Approximate values from a learned model for known or invented materials (not calculations).

We ran ML-r²SCAN+rVV10 on Cu2InAlSeS3 (space group P1) and found that its estimated band gap is 1.04 eV.
We ran ML-r²SCAN+rVV10 on CaPb<sub>2</sub>Y<sub>3</sub> (space group P4/mmm, No. 123) and found that its estimated band gap is 0.00 eV.
When ZnSn2SiO5 (space group P21/c) is calculated with ML-r²SCAN+rVV10, the estimated band gap is 2.27 eV.
When Ni<sub>3</sub>K<sub>2</sub>Y<sub>4</sub> (space group P3m1, No. 156) is calculated with ML-r²SCAN, the estimated band gap is 0.00 eV.